# Values estimated by a neural network (not calculations)

Task: estimate the ML model of the study of a defect (r2SCAN, against HSE06's band edges) result for an interstitial hydrogen atom ($\mathrm{H_{i}}$) in Y$_2$Si$_2$O$_7$ (C2/m, #12) (remark: further charges may be stable).
Answer: E$_f$(defect) at E$_F$ = (E$_V$ + E$_C$)/2 for the most favorable chemical potentials 1.21 eV

Q: What does ML-r2SCAN with HSE06 band edges give for a cadmium vacancy (VCd) in CdCu$_2$GeS$_4$ (Pmn2$_1$, #31) (in the growth that favours it most) (remark: further charges may be stable)?
A: The defect formation energy E^f for a mid-gap Fermi level is 1.02 eV.

Q: What does ML-r2SCAN+rVV10 with HSE06 band edges give for a sulfur substitutional on phosphorus (SP) in GeP$_2$ (Pbam, #55) (in the growth that favours it most) (remark: further charges may be stable)?
A: The defect formation energy E^f for a mid-gap Fermi level is 0.74 eV.

Task: estimate the ML-r2SCAN with HSE06 band edges result for a boron vacancy (VB) in AlZrB$_3$C$_2$N$_8$ (P321, #150) (in the growth that favours it most) (remark: further charges may be stable).
Answer: defect formation energy E^f for a mid-gap Fermi level 5.06 eV

Q: What does ML-r2SCAN with HSE06 band edges give for interstitial Ni in ZnBe3Se4 (P-43m) (in the growth that favours it most) (remark: further charges may be stable)?
A: The defect formation energy E^f for a mid-gap Fermi level is 2.16 eV.

Q: What does an ML model of the study of a defect (r2SCAN, against HSE06's band edges, with one trapped carrier's self-interaction removed) give for a native magnesium interstitial ($\mathrm{Mg_{i}}$) in ZrMg$_2$O$_4$ (Imma, #74) (remark: further charges may be stable)?
A: The E$_f$(defect) at E$_F$ = (E$_V$ + E$_C$)/2 for the most favorable chemical potentials is -1.68 eV.

Task: estimate the ML model of the study of a defect (r2SCAN+rVV10, against HSE06's band edges) result for a native germanium interstitial ($\mathrm{Ge_{i}}$) in Fe$_2$BaGeSe$_6$ (P1, #1) (remark: further charges may be stable).
Answer: E$_f$(defect) at E$_F$ = (E$_V$ + E$_C$)/2 for the most favorable chemical potentials 1.49 eV

Task: estimate the ML model of the study of a defect (r2SCAN, against HSE06's band edges) result for an interstitial selenium atom ($\mathrm{Se_{i}}$) in InLaO$_3$ (Pnma, #62) (remark: further charges may be stable).
Answer: E$_f$(defect) at E$_F$ = (E$_V$ + E$_C$)/2 for the most favorable chemical potentials 5.05 eV

Task: estimate the ML-r2SCAN with HSE06 band edges result for an interstitial fluorine atom ($\mathrm{F_{i}}$) in BiNaSe$_2$ (R-3m, #166) (in the growth that favours it most) (remark: further charges may be stable).
Answer: defect formation energy E^f for a mid-gap Fermi level 1.12 eV

Q: What does ML-r2SCAN+rVV10 with HSE06 band edges give for P on S's site in SrS3 (Aea2) (in the growth that favours it most) (remark: further charges may be stable)?
A: The defect formation energy E^f for a mid-gap Fermi level is 1.58 eV.

Q: What does ML-r2SCAN with HSE06 band edges give for a nitrogen substitutional on lanthanum (NLa) in Ti$_4$La$_2$O$_{11}$ (P6$_3$, #173) (in the growth that favours it most) (remark: further charges may be stable)?
A: The defect formation energy E^f for a mid-gap Fermi level is 4.52 eV.